Surrogate-model predictions

C15 YPt2 (100) on trigonal Sm2O2S (01-11) was studied in estimated r²SCAN+rVV10 (remark: this method failed a lab check: work of separation), where its W_sep equals 1.5 J/m2. Within estimated r²SCAN+rVV10, Im-3m Ta(100) on Pm-3m KZnF3(100) (remark: this method failed a lab check: work of separation) is found to have a W_sep of 2.1 J/m2. Within estimated r²SCAN+rVV10, orthorhombic YSi (001) on hexagonal PtSn (10-10) is found to have a W_sep of 2.2 J/m2. L12 NbRh3 (100) on ZrSi2-type HfGe2 (001) was studied in estimated r²SCAN+rVV10, where its W_sep equals 4.2 J/m2.